Estimated by a model fitted to DFT

We ran surrogate r2SCAN+rVV10 on InTe(110) [Fm-3m] grown on CuI(100) [F-43m] (remark: this method failed a lab check: work of separation) and found that its W_sep is 0.56 J m-2.
When P63/mmc Tm(0001) on F-43m YPtSb(110) is calculated with surrogate r2SCAN+rVV10 (remark: this method failed a lab check: work of separation), the W_sep is 2.57 J m-2.